Estimated by a model fitted to DFT

crystal & functional & work of separation [J/m2] \\
\hline
TiN(100) with a CoGe(110) overlayer & surrogate r2SCAN+rVV10 & 2.43 \\